formula, space group, case, functional, result
ReTeSe, F-43m, (100) surface, ML-r2SCAN+rVV10, E_surf 0.79 J m-2
Re, P63/mmc, Ge in dilute solid solution, ML-r2SCAN, solution energy relative to the elemental solute 0.62 eV
Cd2RuNF11, C2/m, -, ML-r2SCAN and HSE06, electronic part of the relative permittivity (εel) 2.34
Ti10Ga3AsN10, Pnma, -, ML-PBEsol, K0 218 GPa